# Learned estimates of DFT results (not calculations)

Within ML-DFT (r2SCAN), amorphous Si0.6P0.32In0.08Ox (remark: a learned potential made the glass) is found to have a static dielectric constant ε_0 of 4.63.

amorphous Si88Ca12 oxynitride with 7% N was studied in ML-DFT (r2SCAN) (remark: a learned potential made the glass), where its static dielectric constant ε_0 equals 5.22.